At the ML-r2SCAN+rVV10, without spin-orbit coupling, averaged at 300 K, over all directions level, Ba2Li3MgAs3 in Cc shows a direction-averaged hole mass of 0.64 m₀.
According to ML-r²SCAN, Pd9Bi2Te in P4/mmm has a predicted energy band gap of 0.00 eV.
At the ML-r2SCAN+U+rVV10 level, Pb2HgCl6 in P2_1/c shows a valence-band hole effective mass of 3.13 m₀.
According to ML-r2SCAN+rVV10, Si16H18FNO2 in C2 has a predicted energy band gap of 2.85 eV.
According to ML-r²SCAN, Sr2LaB3O8 in R-3c (at T = 300 K) has an isotope-pure lattice thermal conductivity (LTC) of 1.16 W/mK.
According to ML-r²SCAN, Ni2NbGa (110) in Fm-3m has a F adsorption energy (r2SCAN) of -1.96 eV.
According to ML-r2SCAN with HSE06 band edges, ScCu2Ga on AlGaN2(0001) (remark: this method failed a lab check) has a Schottky barrier to the conduction band of 1.70 eV.
At the ML-r2SCAN+rVV10 level, Ti8C3N2 (31-1) in C2/m shows a γ_surf of 2.31 J m⁻².